InxGa1−xAs (x = 0.375)–aluminum arsenide heterointerface, (110) orientation, at the in-plane lattice constant of GaAs by ML-HSE06 + SOC (remark: this method failed a lab check) → E_v(In0.375Ga0.625As) - E_v(AlAs) 0.8 eV
Ta5Re6H (Immm, orthorhombic) by ML-r2SCAN meta-GGA → estimated band gap 0.0 eV
Y2Sc2CrGe7 (Cmmm, orthorhombic) by ML-r2SCAN meta-GGA → E_f -0.6 eV atom⁻¹
(001)-oriented Nb3Sb2Te5 surface (P42/mnm, tetragonal) by ML-r2SCAN meta-GGA → surface energy 0.7 J/m^2